| Crystal | Symmetry | Method | Remark | Highest-frequency Γ mode without LO–TO splitting [cm⁻¹] |
|---|---|---|---|---|
| K8Li3Ce4Cu3Se18 | I-4 | ML-r2SCAN+rVV10 | without LO-TO splitting | 321 |
| CaDy2S4 | Pnma | ML-HSE | without LO-TO splitting | 346 |
| Rb2Gd2Te3S | P3m1 | ML-r2SCAN+rVV10 | without LO-TO splitting | 226 |
| Ba3ZrSnO6 | R-3c | ML-r²SCAN | without LO-TO splitting | 616 |
| LiCdAl3As4 | P-43m | ML-r2SCAN+rVV10 | without LO-TO splitting | 394 |
| V2O3F | P42/nmc | ML-r2SCAN+U | without LO-TO splitting | 750 |
| YBi12Sc11O48 | C2 | ML-r²SCAN | without LO-TO splitting | 700 |
| Rb2Hg2PdCl8 | C2/m | ML-r2SCAN+rVV10 | without LO-TO splitting | 342 |
| La2CuAsS5 | Cmc21 | ML-r2SCAN+rVV10 | without LO-TO splitting | 340 |
| MgV2O4 | I41/a | ML-PBEsol+U | without LO-TO splitting | 660 |
| VNiRuAl | F-43m | ML-r²SCAN | without LO-TO splitting | 339 |
| Mg2TlInMo8Se16 | P21/m | ML-r²SCAN | without LO-TO splitting | 342 |
| Na3FeO3 | P312 | ML-r2SCAN+U | without LO-TO splitting | 668 |
| Rb3NaRu2S8 | P-3m1 | ML-r²SCAN | without LO-TO splitting | 508 |
| PoS2 | R-3m | ML-r2SCAN+rVV10 | without LO-TO splitting | 290 |
| Ba2La2O5 | Pbam | ML-r2SCAN+U | without LO-TO splitting | 549 |